Values estimated by a neural network for known or invented materials.

compound  space group  case  method  result
ZnRb2P4O12  Cc  -  ML-DFT-r2SCAN  r2SCAN E_g w/o SOC 5.74 eV
trigonal Te(10-10)/trigonal Ge2As2Te5(0001) junction  -  -  ML-r²SCAN+rVV10  interfacial dipole shift 0.02 eV
Si6H6Cl2FeN2S2  C2/c  -  ML-r²SCAN+rVV10  theoretical minimum κ_L 0.746 W m⁻¹ K⁻¹
strontium magnesium vanadium oxide (SrMg2V2O8)  I41/acd  at a temperature of 300 K  ML-DFT-r2SCAN  median group velocity of heat-carrying phonons 3.03 km/s
BaTiS3 (barium titanium sulfide)  Pnma  (100) surface, from the bulk band edges  ML-DFT-HSE06  electron affinity 5.27 eV
lead molybdenum oxide (PbMoO3)  P4mm  -  ML-DFT-r2SCAN  maximum local moment m_max 0.64 Bohr magnetons
ZnFe2BW3  Cc  -  ML-DFT-r2SCAN  reflectance (λ = 650 nm) 57.2 %
nickel indium nitride (Ni6In2N)  Fm-3m  -  ML-DFT-r2SCAN  abs(P(E_F)) 11.8 %